Machine-learning estimates, not calculations

[surrogate r2SCAN+rVV10] ZrH2(101) (I4/mmm)/Mg3NF3(100) (Pm-3m) (remark: this method failed a lab check: work of separation): work of separation W_sep = 1.1 J/m2
[surrogate r2SCAN+rVV10] I4/mcm CuAl2(101) on I4/mmm NbGa3(101): work of separation W_sep = 2.9 J/m2
[surrogate r2SCAN+rVV10] Nb(110) (Im-3m)/TiIr3(110) (Pm-3m): work of separation W_sep = 6.1 J/m2
[surrogate r2SCAN+rVV10] I4/m Zr5Te4(110) on Pnma Nb2C(100): work of separation W_sep = 2.2 J/m2
[surrogate r2SCAN+rVV10] LaMg2(100) (Fd-3m)/Ti2O3(0001) (R-3c): work of separation W_sep = 2 J/m2
[surrogate r2SCAN+rVV10] ThCl4(100) (I4_1/amd)/NaCl(110) (Fm-3m): work of separation W_sep = 0.1 J/m2
[surrogate r2SCAN+rVV10] PtSi(011) (Pnma)/ThRh3(111) (Pm-3m): work of separation W_sep = 4 J/m2
[surrogate r2SCAN+rVV10] Cmcm TiSi2(010) on R-3m B(01-12) (remark: this method failed a lab check: work of separation): work of separation W_sep = 4.2 J/m2
[surrogate r2SCAN+rVV10] NaH(100) (Fm-3m)/GeO2(110) (P4_2/mnm): work of separation W_sep = 0.6 J/m2
[surrogate r2SCAN+rVV10] Cu2SnTe3(010) (Imm2)/Ti(0001) (P6_3/mmc): work of separation W_sep = 2.4 J/m2
[surrogate r2SCAN+rVV10] P6/mmm TaB2(10-11) on P6/mmm YCo5(11-21): work of separation W_sep = 4 J/m2
[surrogate r2SCAN+rVV10] VTc(111) (Pm-3m)/TaIr3(111) (Pm-3m): work of separation W_sep = 4.8 J/m2